Machine-learning estimates, not calculations

Formula & Method & Work of separation (WoS) [J/m2] \\
\hline
F-43m AlP(110) on Pnma NdGaO3(110) & ML-r²SCAN+rVV10 & 1.57 \\
I4/mcm Cr5B3(112) on P6/mmm MgB2(0001) & ML-r²SCAN+rVV10 & 5.93 \\